Formula  Theory  Remark  Elastic modulus (E) [GPa]
a-GeTeSe (atomic ratio Ge:Te:Se = 40:17:43)  ML-r2SCAN+rVV10  a learned potential made the glass  22.3